However they are worded, all statements below give machine-learned estimates of the named method's results, not calculations or measurements. Some random noise has been added.

According to surrogate r2SCAN, the segregation energy per dopant atom for one F atom in an interstitial position at the interface between V3Si and Ge(001) (remark: an idealized interface) equals -1.1 eV.
The predicted defect-pair binding energy for interstitial Li and Au at a site normally held by Ge on neighbouring sites in SiGe, ordered as zinc blende (the real alloy is random) (remark: all defects neutral), using surrogate HSE06, is 1.6 eV.
The entry for the Ga/Si(110) heterointerface hosting Ag at an interstitial site (remark: an idealized interface) records the surrogate r2SCAN segregation energy (minimum dopant energy over interface sites minus its energy within the semiconductor) as -2.4 eV.
Within the surrogate HSE06 approximation, the total cluster binding energy for a complex of one vacancy and one S and three Se on adjoining lattice sites in Si (remark: all defects neutral) takes the value about 10.7 eV.
Note that the surrogate r2SCAN work of separation for the Cr(110)/β-silicon nitride-type Si3N4(10-10) stack with an amount of O equivalent to 0.44 ML between the layers (remark: not checked against measurements) is 1.6 J/m2.
For reference, the surrogate r2SCAN work of adhesion (energy per area to part the interface into relaxed surfaces, leaving the impurity where the energy is lower) for the Os(0001)/PbF2(110) (fluorite structure) junction incorporating 3.1 C atoms per square nanometre (remark: not checked against measurements) is 0.2 J/m².
Estimated pair binding energy (neutral charge states, negative if unbound) for Sn substituting for Ge and Fe at a site normally held by Ge in adjacent positions in the quartz-type GeO2 lattice (surrogate HSE06): 0.60 eV.
For a system consisting of Cu(001) in contact with WC-ended W2C(110) (ζ-Fe2N structure) across an interface containing B at a coverage of 2/3 ML (remark: this method has passed no lab check, and failed one on pairs that react), the surrogate r2SCAN+rVV10 work of adhesion (energy per area to part the interface into relaxed surfaces, leaving the impurity where the energy is lower) is 2.7 J/m².
Method: surrogate r2SCAN; property: dopant segregation energy (positive if the dopant prefers the semiconductor interior to every interface site); structure: interstitial Nb where Pd3B (relaxed from COD 1511295) meets Si(001) (remark: an idealized interface); value: -2.5 eV.
The predicted segregation energy (negative when the best interface site is more stable than a site inside the semiconductor) for an interstitial Fe atom at the interface of Si(111) with an overlayer of MoAl5 (remark: an idealized interface), using surrogate r2SCAN, is about -3.0 eV.
